## B17H14N4S [P21]
ML-r2SCAN+rVV10 results
electron effective mass: 7.3 electron masses

## MgF2·4H2O [Pca21]
ML-r2SCAN+rVV10 results
electron effective mass: 0.55 electron masses

## Ag1 Cu1 Hg1 I6 Zn1 [I-4m2]
ML-r2SCAN+rVV10 results
electron effective mass: 0.29 electron masses

## Nd3W2I6O4F7 [P3m1]
ML-r2SCAN+rVV10 results
electron effective mass: 2.27 electron masses

## Na2LiScBr6 [R3]
ML-r2SCAN results
electron effective mass: 12.9 electron masses

## Mg31ZnO32 [Pm-3m]
ML-r2SCAN results
electron effective mass: 0.37 electron masses

## Cd1 Cs1 F7 Hf1 [Cmcm]
ML-r2SCAN results
electron effective mass: 0.64 electron masses

## Cd1 Cl6 Mn1 Na2 [R3]
ML-r2SCAN+U+rVV10 results
electron effective mass: 0.53 electron masses

## Fe3 Li5 O8 [Cmc21]
ML-r2SCAN+U results
electron effective mass: 4.7 electron masses

## As1 Nd1 Se1 [Pnma]
ML-r2SCAN results
electron effective mass: 0.239 electron masses

## K1 Li1 Se3 Th1 [Cm]
ML-r2SCAN+rVV10 results
electron effective mass: 0.96 electron masses

## Ba3 Co1 O9 Ru2 [P21]
ML-r2SCAN+U results
electron effective mass: 15.7 electron masses

## Au1 La1 O1 Se1 [Cmme]
ML-r2SCAN results
electron effective mass: 0.66 electron masses

## Ba1 Fe1 Ni1 O6 W1 [C2/m]
ML-r2SCAN+U results
electron effective mass: 4.1 electron masses

## Ac1 C6 Pb1 Rh1 [P312]
ML-r2SCAN results
electron effective mass: 0.46 electron masses

## Ca3 Ge9 N10 O11 Ta2 [C2/c]
ML-r2SCAN results
electron effective mass: 0.57 electron masses

## As3 Hf2 K1 O12 [R-3c]
ML-r2SCAN results
electron effective mass: 0.56 electron masses

## C5H5CuBrN3O [C2/c]
ML-r2SCAN+rVV10 results
electron effective mass: 5.1 electron masses

## In4 Mn3 S2 Se5 [C2]
ML-HSE06 with spin-orbit coupling where it matters, over all directions results
electron effective mass: 0.57 electron masses

## Ga2 N3 Si1 [C2/m]
ML-HSE06 with spin-orbit coupling where it matters, over all directions results
electron effective mass: 0.46 electron masses

## Au3 Ga1 S12 Sb4 [C2/c], carriers: electrons
ML-HSE06 with spin-orbit coupling where it matters, over all directions results
electron effective mass: 0.57 electron masses

## C14H20N4S [P21]
ML-r2SCAN+rVV10 results
electron effective mass: 6.3 electron masses

## Cs1 O2 Sc1 [Pna21]
ML-r2SCAN, without spin-orbit coupling, over all directions results
electron effective mass: 0.51 electron masses

## Hf1 I4 O5 U2 [P21/m]
ML-r2SCAN+rVV10 results
electron effective mass: 11.7 electron masses

## Li1 Sm1 Te2 [Pmmn]
ML-r2SCAN+rVV10 results
electron effective mass: 0.41 electron masses

## Al11 H6 N1 O18 [P1]
ML-r2SCAN+rVV10 results
electron effective mass: 0.48 electron masses

## Ag1 Al1 F6 Zn1 [P-31c]
ML-r2SCAN+U results
electron effective mass: 0.54 electron masses

## O6 Ra1 Sn1 Y2 [P-4]
ML-r2SCAN results
electron effective mass: 0.46 electron masses

## Ag3 Li1 S2 [R-3m]
ML-r2SCAN+rVV10 results
electron effective mass: 0.34 electron masses

## Ba2 P1 Sb1 Zn1 [Aem2]
ML-r2SCAN+rVV10 results
electron effective mass: 0.52 electron masses

## Ag1 Ce1 Cl6 Rb1 [P212121]
ML-r2SCAN+rVV10 results
electron effective mass: 48 electron masses

## Ba17 Bi3 Li3 O38 Sn6 [P21/c]
ML-r2SCAN results
electron effective mass: 0.69 electron masses